{"compound": "LaCd3Ni2Ge2Pd4(302)", "space_group": "P21/c", "method": "ML-r2SCAN", "specific surface energy [J/m^2]": 1.12}
{"compound": "amorphous Sb45Ge18Te23Se14", "method": "ML-r2SCAN+rVV10", "remark": "a learned potential made the glass", "formation energy per atom (E_form) [eV/atom]": 0.04}